Estimates from a network trained on simulations for real and hypothetical materials

When hexagonal MoC(10-10)/rhombohedral BaSnF6(10-10) is calculated with ML-r²SCAN+rVV10, the interface dipole is -0.03 eV.
When tetragonal Zr3GeO8(103)/hexagonal ZnS(10-10) [4H polytype] is calculated with ML-r²SCAN+rVV10, the interface dipole is -0.40 eV.
We ran ML-r²SCAN+rVV10 on Pnma La2TiO5(001) on R-3c Fe2O3(0001) and found that its interface dipole is -0.74 eV.
We ran ML-r²SCAN+rVV10 on cubic AlAs(110)/Cu2SiTe3(010) (Cc), coincidence cell 2 and found that its interface dipole is -0.12 eV.
When cubic CdS(111)A/cubic Na2S(110), coincidence cell 2 is calculated with ML-r²SCAN+rVV10, the interface dipole is 0.87 eV.
We ran ML-r²SCAN+rVV10 on cubic CuI(110)/cubic PbTiO3(100) and found that its interface dipole is 0.86 eV.
When P21/m TiS3(10-1) on Fm-3m NaF(100) is calculated with ML-r²SCAN+rVV10, the interface dipole is 0.38 eV.
When trigonal MgCl2(0001)/tetragonal CuBSe2(110) is calculated with ML-r²SCAN+rVV10, the interface dipole is 0.02 eV.
When trigonal SnSe2(0001)/cubic GeTe(111) is calculated with ML-r²SCAN+rVV10, the interface dipole is 0.76 eV.
When P-6m2 WN(10-12) on Pnma CaTiO3(100) is calculated with ML-r²SCAN+rVV10, the interface dipole is 0.49 eV.
When Fm-3m ZrN(100) on Cmme Pb2OClF(010) is calculated with ML-r²SCAN+rVV10, the interface dipole is -1.80 eV.
When cubic NaCl(100)/cubic ErNiSb(100) is calculated with ML-r²SCAN+rVV10, the interface dipole is -1.73 eV.
When rhombohedral MgAl2Se4(0001)/hexagonal CdS(0001)A is calculated with ML-r²SCAN+rVV10, the interface dipole is -0.45 eV.
When antiferroelectric PbZrO3(011)/trigonal La2O3(01-11) is calculated with ML-r²SCAN+rVV10, the interface dipole is 0.97 eV.
When Fm-3m Al(100) on R3m RbIO3(11-20) is calculated with ML-r²SCAN+rVV10, the interface dipole is 0.30 eV.
When monoclinic ZrSe3(001)/α-Li2O(111) is calculated with ML-r²SCAN+rVV10, the interface dipole is 0.93 eV.
We ran ML-r²SCAN+rVV10 on P-3m1 SrMg2Bi2(0001) on P63/mmc MoSe2(0001), fit 2 and found that its interface dipole is -0.28 eV.
When Pnma NiGe(101) on P-3m1 Pr2O3(01-11) is calculated with ML-r²SCAN+rVV10, the interface dipole is 1.70 eV.
When cubic La2O3(110)/monoclinic Ag2SiS3(001) is calculated with ML-r²SCAN+rVV10, the interface dipole is -1.83 eV.
We ran ML-r²SCAN+rVV10 on rutile-type IrO2(100)/rhombohedral RbErO2(0001) and found that its interface dipole is 4.23 eV.
When orthorhombic CaNb2O4(100)/hexagonal AlN(11-20) is calculated with ML-r²SCAN+rVV10, the interface dipole is 0.30 eV.
We ran ML-r²SCAN+rVV10 on I41/a BaWO4(001) on P63/mmc MoS2(0001) and found that its interface dipole is -0.07 eV.
We ran ML-r²SCAN+rVV10 on Fm-3m LaP(100) on Pnma LaYO3(100) and found that its interface dipole is 0.64 eV.
When cubic PbSe(110)/cubic CaO(100) is calculated with ML-r²SCAN+rVV10, the interface dipole is 1.21 eV.
We ran ML-r²SCAN+rVV10 on orthorhombic Ge2ON2(110)/layered LiNbO2(0001) and found that its interface dipole is 3.08 eV.
We ran ML-r²SCAN+rVV10 on orthorhombic RuP2(010)/orthorhombic BiNbO4(010) and found that its interface dipole is 0.92 eV.
When cubic NaF(100)/rhombohedral Ca2Pt3O8(0001) is calculated with ML-r²SCAN+rVV10, the interface dipole is 0.18 eV.
We ran ML-r²SCAN+rVV10 on Fd-3m Ge(110) on P42/nmc HfO2(001) and found that its interface dipole is 0.32 eV.
We ran ML-r²SCAN+rVV10 on cubic SiC2N4(110)/cubic C(110) and found that its interface dipole is -0.17 eV.
When cubic C(110)/cubic GaAs(110) is calculated with ML-r²SCAN+rVV10, the interface dipole is 1.60 eV.
We ran ML-r²SCAN+rVV10 on Fm-3m Rb2PtCl6(100) on R-3c Ga2O3(01-12) and found that its interface dipole is -1.50 eV.
When cubic ZnS(110)/cubic KMgF3(100) is calculated with ML-r²SCAN+rVV10, the interface dipole is 0.84 eV.